Wherever a method is named below, the value is a machine-learned estimate of what it would give, not a calculation or measurement. Some random noise has been added.

Question: For the 1NN complex of interstitial S with Ta substituting for W in WS2 (P63/mmc) (remark: all defects neutral), what is the pair binding energy in estimated HSE06? Answer: about 0.3 eV.
Estimated HSE06 | a pair of adjacent defects in 4H-SiC comprising one Ta atom in place of a host Si atom and F on the C sublattice | pair binding strength (energy by which the neutral pair lies below its separate neutral constituents) | 1.8 eV
The estimated HSE06 value of the pair dissociation energy (energy needed to split the neutral pair into isolated neutral defects) for a complex of the Mn_i defect and the Al_i defect at nearest-neighbour separation in InGaZnO4 is -0.4 eV.
Using estimated HSE06, we find that the binding energy (neutral pair relative to its separate neutral parts, positive if bound) for one Y atom in place of a host Hf atom and one C atom in an interstitial position on neighbouring sites in HfO2 (P21/c) is about 2.0 eV.
For a system consisting of a single As atom replacing N in the first coordination shell of one Au atom in place of a host B atom in BN (F-43m), the estimated HSE06 association energy (energy released on pairing, with all species neutral) is 0.70 eV.
Within the estimated HSE06 approximation, the neutral-pair binding energy (positive when the pair is more stable than its separate neutral parts) for the Au_W substitutional defect immediately neighbouring Fe on the W sublattice in monolayer WS2 takes the value about 1.6 eV.
The estimated HSE06 result for the neutral-pair binding energy (positive when the pair is more stable than its separate neutral parts) of one Li atom in place of a host In atom and an extra Pd atom between lattice sites on neighbouring sites in InP is about 2.08 eV.
The estimated HSE06 defect-pair binding energy (all species neutral, positive for attraction) for a pair of adjacent defects in rock-salt MgO comprising one Ti atom in place of a host Mg atom and one In atom in place of a host Mg atom is 1.00 eV.
At the estimated HSE06 level, the pair binding energy (neutral charge states, negative if unbound) for the Au interstitial paired with Sb occupying one Ge site at nearest-neighbour distance in quartz-type GeO2 is 2.17 eV.
Estimated HSE06 puts the neutral-pair binding energy (positive when the pair is more stable than its separate neutral parts) for a defect pair in AlAs with the Si_Al substitutional defect next to an extra Ti atom between lattice sites at about 0.2 eV.
Entry for Se at a site normally held by N immediately neighbouring Se substituting for N in AlN (P63mc) (remark: all defects neutral): estimated HSE06 pairwise binding energy = about -0.3 eV.
Our estimated HSE06 estimate of the binding energy (neutral pair relative to its separate neutral parts, positive if bound) for rutile GeO2 containing a single Cl atom replacing O and one vanadium atom in an interstitial position as nearest neighbours is -0.6 eV.
Density functional theory with estimated HSE06 puts the pairing energy (isolated neutral defects minus neutral pair, positive if bound) for the nearest-neighbour pair of one Ge atom in place of a host Zn atom and the Pd interstitial in zinc-blende ZnS at 2.0 eV.
With estimated HSE06, the pair binding energy (energy of the isolated neutral defects minus that of the neutral pair) for Ni at an interstitial site trapped at a vacancy left by a missing Si atom in HfSiO4 is 9.5 eV.
